Rough figures, taken from calculations and perturbed at random

polar orthorhombic HfO2, nitrogen in place of one oxygen atom paired with a H_i interstitial by approximate HSE06 (remark: the host may rearrange around N_O–H_i(+6); N_O–H_i(+6) may not be converged; the host may rearrange around N_O(+5); N_O(+5) may not be converged) -> stabilization energy of the pair in N_O(+5) + H_i(+1) → N_O–H_i(+6) -0.18 eV